Machine-learning estimates.

We ran ML-GW (G0W0 from r2SCAN) on RbBaRhH$_{6}$ (F$\bar{4}$3m) and found that its estimated band gap E$_{g}$ is 5.07 eV.

We ran ML-HSEsol on HfRuIrGe (Pmmm) and found that its estimated band gap E$_{g}$ is 0.00 eV.

When Rb$_{3}$TaBr$_{8}$ (P6$_{3}$mc) is calculated with ML-hybrid DFT (HSE06), the estimated band gap E$_{g}$ is 2.06 eV.

We ran ML-hybrid DFT (HSE06) on As$_{3}$PPb$_{9}$S$_{15}$ (R3m) and found that its estimated band gap E$_{g}$ is 2.09 eV.

We ran ML-hybrid DFT (HSE06) on RbSrF3 (Pm-3m) and found that its estimated band gap E$_{g}$ is 7.78 eV.

We ran ML-hybrid DFT (HSE06) on BaCoNi3Te11 (Cmmm) and found that its estimated band gap E$_{g}$ is 0.00 eV.

We ran ML-hybrid DFT (HSE06) on SrNp2As2CO13 (C2/c) and found that its estimated band gap E$_{g}$ is 3.63 eV.

We ran ML-hybrid DFT (HSE06) on K$_{2}$Ir(IO$_{3}$)$_{6}$ (R$\bar{3}$) and found that its estimated band gap E$_{g}$ is 1.97 eV.

When ScSiK (F$\bar{4}$3m) is calculated with ML-DD-RSH-CAM, the estimated band gap E$_{g}$ is 1.39 eV.

We ran ML-hybrid DFT (HSE06) on AgIn(IO$_{3}$)$_{4}$ (P$\bar{1}$) and found that its estimated band gap E$_{g}$ is 4.03 eV.

We ran ML-hybrid DFT (HSE06) on AgLi$_{2}$PS$_{4}$ (P$\bar{4}$2m) and found that its estimated band gap E$_{g}$ is 3.16 eV.

We ran ML-G0W0 with spin-orbit coupling on GdIn2O3Cl3 (P-1) and found that its estimated band gap E$_{g}$ is 4.80 eV.

We ran ML-hybrid DFT (HSE06) on Mn$_{5}$Si$_{2}$F$_{16}$ (P2/c) and found that its estimated band gap E$_{g}$ is 5.15 eV.

We ran ML-GW (G0W0 from r2SCAN) on boron oxide (R$\bar{3}$c) and found that its estimated band gap E$_{g}$ is 9.75 eV.

We ran ML-hybrid DFT (HSE06) on K2OsO2Cl4 (I4/mmm) and found that its estimated band gap E$_{g}$ is 3.21 eV.

When La2Zr2O7 (C2/m) is calculated with ML-hybrid DFT (HSE06), the estimated band gap E$_{g}$ is 5.68 eV.

We ran ML-hybrid DFT (HSE06) on BaCaTaNbF14 (Cmm2) and found that its estimated band gap E$_{g}$ is 6.76 eV.

When NaMnVCl3F3 (P-1) is calculated with ML-hybrid DFT (HSE06), the estimated band gap E$_{g}$ is 3.05 eV.

When NaTcO$_{3}$ (R3c) is calculated with ML-hybrid DFT (HSE06), the estimated band gap E$_{g}$ is 0.13 eV.

When ZnGaGeN$_{3}$ (C222) is calculated with ML-hybrid DFT (HSE06), the estimated band gap E$_{g}$ is 2.84 eV.

When TcZn15Sn16As24N8 (P1, no. 1) is calculated with ML-hybrid DFT (HSE06), the estimated band gap E$_{g}$ is 0.21 eV.

We ran ML-hybrid DFT (HSE06) on RaCaTi$_{4}$Sn$_{2}$O$_{12}$ (P1) and found that its estimated band gap E$_{g}$ is 2.57 eV.

We ran ML-GW (G0W0 from r2SCAN) on K$_{2}$LiNpTlCdCl$_{12}$ (R$\bar{3}$) and found that its estimated band gap E$_{g}$ is 3.20 eV.

When Hf$_{2}$Ni$_{12}$Sn$_{2}$Te$_{7}$ (Cm) is calculated with ML-hybrid DFT (HSE06), the estimated band gap E$_{g}$ is 0.00 eV.

We ran ML-G0W0 with spin-orbit coupling on Mn$_{2}$AlSbSe$_{2}$ (Imm2) and found that its estimated band gap E$_{g}$ is 1.60 eV.

We ran ML-hybrid DFT (HSE06) on TaSi$_{3}$Ni$_{5}$Ir (I4/m) and found that its estimated band gap E$_{g}$ is 0.00 eV.

When Ga$_{2}$PI$_{2}$Br (I$\bar{4}$2d) is calculated with ML-hybrid DFT (HSE06), the estimated band gap E$_{g}$ is 2.55 eV.

We ran ML-G0W0 with spin-orbit coupling on lithium ditungstate (C2) and found that its estimated band gap E$_{g}$ is 5.19 eV.

We ran ML-hybrid DFT (HSE06) on Pt$_{6}$B (Fddd) and found that its estimated band gap E$_{g}$ is 0.00 eV.

When Rb2LiGaAs2 (Cmce) is calculated with ML-hybrid DFT (HSE06), the estimated band gap E$_{g}$ is 1.59 eV.

When Ta$_{10}$Ni$_{3}$SnSe$_{16}$O$_{4}$ (P2$_{1}$/m) is calculated with ML-hybrid DFT (HSE06), the estimated band gap E$_{g}$ is 0.00 eV.

We ran ML-hybrid DFT (HSE06) on ScZnFe(AsO$_{4}$)$_{2}$(OH)·H$_{2}$O (P1) and found that its estimated band gap E$_{g}$ is 2.94 eV.